A fitted model's guesses (not first-principles results):

According to ML-r2SCAN+rVV10, BaBiP (P21/m) has a Debye temperature (Θ_D) of 173 K.
According to ML-r2SCAN+rVV10 and r2SCAN, Sn3Ge2Pb3S8 (P21) has a square of the largest thickness-shear coupling factor k of 1 %.
At the ML-HSE06 hybrid DFT level, Na3Mg2TaO6 (C2/m) shows an estimated lowest direct bandgap including spin-orbit interaction of 6.1 eV.
According to ML-r2SCAN and HSE06, AcAuO3 (Pnma) has an ε_0 − ε_∞ of 8.
At the ML-r2SCAN meta-GGA level, Zr3CaN2 (P63/mmc) shows a small-sphere absorption in water over the 400–700 nm range of 24 μm²/μm³.
According to ML-r2SCAN+rVV10, V2Se3 (C2/m) has a L* (CIELAB colour) of 66.
At the ML-r2SCAN meta-GGA level, RhIr2Zn8 (Immm) shows a 550 nm reflectance of 54 %.
At the ML-r2SCAN meta-GGA level, V5MoN4 (P4/mmm) shows a Young modulus of 427 GPa.